A fitted model's guesses for possibly hypothetical materials:

| Formula | Space group | System | Method | Result |
|---|---|---|---|---|
| CuFeGa(112) surface | Cmcm, no. 63 | - | ML-RPBE | *CO adsorption energy ΔE from RPBE -1.2 eV |
| Sr7Ga9Ni4Bi2 | C2/m | (100) surface | an ML model of the study of adsorption in HSE06+D4 (starting from r²SCAN's structures) | OH adsorption energy (HSE06+D4) -1.8 eV |
| ordered MgSi0.6Ge0.4As2(001) surface | P-1, no. 2 | - | an ML model of the study of adsorption in HSE06+D4 (starting from r²SCAN+rVV10's structures) | HSE06-D4 Ead of O 0.0 eV |
| AuMn2PdTe8(010) surface | Cm, no. 8 | - | ML-DFT (r2SCAN) | r²SCAN adsorption energy of H 0.2 eV |
| gadolinite (Be2FeO10Si2Y2) | - | (101) slab | an ML model of the study of adsorption in HSE06+D4 (starting from r²SCAN's structures) | CO adsorption energy (HSE06+D4) -0.9 eV |
| AgGe2Ni(010) surface | Pmc21, no. 26 | - | ML-RPBE | C adsorption energy (RPBE) 3.8 eV |
| Sc3SeSi(10-1) surface | P21/m, no. 11 | - | ML-RPBE | H adsorption energy (RPBE) -0.7 eV |
| O4ScV(105) surface | I41md, no. 109 | - | an ML model of the study of adsorption in HSE06 (starting from r²SCAN+rVV10's structures) | CO adsorption energy (HSE06) -0.4 eV |